Wherever a method is named below, the value is a machine-learned estimate of what it would give, not a calculation or measurement. Some random noise has been added.

For the pair binding energy (neutral charge states, negative if unbound) of substitutional Li on the B site directly beside interstitial Ru in cubic BN, surrogate HSE06 yields 7.4 eV.
What does surrogate r2SCAN give for the segregation energy (final minus initial energy as the dopant leaves the semiconductor interior for the best interface site) of the amorphous Y0.6B0.4O1.5/Si(001) heterointerface hosting a single H interstitial (remark: an idealized interface; a learned potential made the glass)? -0.5 eV.
Surrogate r2SCAN+rVV10 relaxed interfacial work of separation for the CuZn(110)/Zr-ended Zr2SnC(0001) (211 MAX structure) boundary decorated with Mg at 7.1 atoms per nm² (remark: this method has passed no lab check, and failed one on pairs that react): about 2.5 J/m².
Within surrogate HSE06, the defect binding energy (pair and separate parts all uncharged, positive means bound) for a defect pair in SiGe with the Li-on-Si substitution next to one Zn atom in an interstitial position comes to 3.6 eV.
The surrogate r2SCAN relaxed adhesion energy (work per area to split the interface, minimized over which surface keeps the impurity) for the Pd(001)/TaN-ended TaN(10-11) (tungsten carbide structure) junction incorporating 3.3e14 atoms/cm² of O (remark: not checked against measurements) is 1.45 J/m².
For a system consisting of the C interstitial sitting between the Nb3Ge film and the Si(111) surface (remark: an idealized interface), the surrogate r2SCAN segregation energy (negative when the best interface site is more stable than a site inside the semiconductor) is about -3.5 eV.
For the Re(0001)/VB(111) (CrB structure) interface with an amount of Ti equivalent to 1/4 ML (remark: this method has passed no lab check, and failed one on pairs that react), the relaxed adhesion energy (work per area to split the interface, minimized over which surface keeps the impurity) expected from surrogate r2SCAN+rVV10 is 4.3 J/m2.
For the dopant segregation energy (positive if the dopant prefers the semiconductor interior to every interface site) of the Mg/Si(111) heterointerface hosting the Zr interstitial (remark: an idealized interface), surrogate r2SCAN yields about -0.82 eV.
